formula & symmetry & theory & rate of change of the band gap with pressure [meV/GPa] \\
\hline
Sc2ZnSe4 & Fd-3m & ML-r²SCAN+rVV10 & -22 \\